Predictions of a model fitted to DFT for real and hypothetical materials (not first-principles results).

The (011̄3) surface of Au₂Ta₄P₃ in P3̄m1 was studied in ML-GGA-PBEsol, where its work function equals 4.45 eV.
Within ML-r²SCAN, the (310) surface of GdAl in Pm3̄m is found to have a work function of 3.30 eV.
Within ML-r²SCAN, the (100) surface of Lu₃SiSe₂ in Immm is found to have a work function of 3.04 eV.
The (021) surface of Sc₂Pt₃Al in C2 was studied in ML-r²SCAN, where its work function equals 3.87 eV.
Within ML-r2SCAN+D4, the (010) surface of TaSe₅ in Cmcm is found to have a work function of 4.36 eV.
The (110) surface of Ti2Ru in I4/mmm was studied in ML-r²SCAN, where its work function equals 4.36 eV.
The (022̄1) surface of La₂Ir₃Cu in R3̄m was studied in ML-r²SCAN, where its work function equals 3.22 eV.
Within ML-r²SCAN, the (100) surface of HfFeGa₅ in P4/mmm is found to have a work function of 4.49 eV.
The (110) surface of ZrV₂ in I4₁/amd was studied in ML-r²SCAN, where its work function equals 3.81 eV.
Within ML-r2SCAN+rVV10, the (112) surface of ZrAuSiAs in P4/nmm is found to have a work function of 4.57 eV.
The (201̄) surface of Mg₈RhGe₂ in C2/m was studied in ML-r²SCAN, where its work function equals 3.33 eV.
The (101̄7) surface of Ag₂CoO₂ in R3̄m was studied in ML-r²SCAN, where its work function equals 4.87 eV.